Q: What does ML-r2SCAN+rVV10 give for GeSbS glass (atomic ratio Ge:Sb:S = 11:15:74) (remark: a learned potential made the glass)?
A: The energy of formation ΔE_f is -0.1 eV per atom.

Q: What does ML-r2SCAN+rVV10 give for the La (001)–TaN-terminated TaN (101̄1) (tungsten carbide type) interface (remark: this method failed a lab check)?
A: The ideal work of separation (W_sep) is 2.8 J m⁻².